Learned estimates of DFT results (not first-principles results)

With ML-DFT-r2SCAN, we obtain for Pd₂FeAl (P2₁/m) a plasma frequency of 5.24 eV.
Calculations on Hf₆IrGe₂ (P6̄2m) with ML-DFT-r2SCAN yield a plasma frequency of 3.66 eV.
With ML-DFT-r2SCAN, we obtain for Sc2TiNbGa2 (P-4m2) a plasma frequency of 2.82 eV.
Calculations on CrFe₃Rh₄ (P4/mmm) with ML-r²SCAN, from the Fermi surface yield a mean plasma frequency of 3.87 eV.